These calculated values have been blurred a little, so none is exact.

The approximate DFT (r2SCAN) value of the transition level above valence band (+1/-2) for a substitutional carbon impurity at the oxygen site in monoclinic HfO2 is 2.1 eV.
The value we adopt for the approximate DFT (r2SCAN) energy relative to the main interface site (in place of Si, in the second atomic layer of Si) of an interfacial Sn_Ge or Sn_Si defect in the Ge/Si(111) heterostructure (sheet concentration of 1.95×10¹⁴ atoms/cm²) is 0.06 eV.
Approximate hybrid DFT (HSE06) predicts the top of the highest hop in which the guest moves for diffusion of gallium-site hafnium via gallium vacancies in GaP (2- charge state) to be 0.07 eV.
We consider a complex of a substitutional sulfur impurity at the oxygen site and a substitutional magnesium impurity at the gallium site in β-Ga2O3 (C2/m, monoclinic), for which the approximate PBE0 transition level above valence band (+3/+1) is about 1.74 eV.
For Al-doped Rh at 500 K, the approximate DFT (r2SCAN) free energy of segregation to grain boundaries is about -0.2 eV.
For the partition energy (inside In0.5Al0.5As less inside In0.5Ga0.5As) of tellurium occupying the arsenic site at the boundary between the In0.5Al0.5As layer and the underlying In0.5Ga0.5As(001) (sheet concentration of 1.44×10¹⁴ atoms/cm²), approximate DFT (r2SCAN) yields about 0.36 eV.
Our approximate r2SCAN+rVV10 estimate of the work of separation for Ti-terminated tetragonal perovskite-type PbTiO3(100) covered by Ag(111) (remark: this method failed a lab check: a work of adhesion's change between two substrates) is 0.85 J/m².
The predicted conduction offset (film less substrate) for cubic ZnAl2O4(110) on a γ-Bi2MoO6(100) substrate, using approximate r2SCAN+rVV10 with HSE06 band edges, is 3.31 eV.
For reference, the approximate r2SCAN+rVV10 with HSE06 band edges electron barrier for TiO2(101) (anatase type) covered by Cr(110) is -0.35 eV.
Next is a complex of a substitutional tungsten impurity at the hafnium site and a substitutional tin impurity at the hafnium site in monoclinic HfO2, where approximate DFT (r2SCAN) puts the metastable transition level above valence band (0/-1) at 3.96 eV.
If you need the lowest energy found relative to the nearest pair (charge 0, 5.06 Å apart) for a complex of a substitutional oxygen impurity at the sulfur site and a substitutional molybdenum impurity at the tungsten site in 2H-WS2, approximate DFT (r2SCAN) gives -0.17 eV.
The table lists the approximate DFT (r2SCAN) migration barrier (within the (0 0 1) plane) for Ru migration by the interstitial mechanism in Al2O3 (R-3c, corundum, charge +1, unpaired electrons: 1) as 3.1 eV.
If you need the shift of the band offsets (In0.25Ga0.75As less GaAs) for Sc substituting for Ga or In at the In0.25Ga0.75As/GaAs(001) interface (sheet concentration of 1.56×10¹⁴ atoms/cm²), approximate DFT (r2SCAN) gives about 0.00 eV.
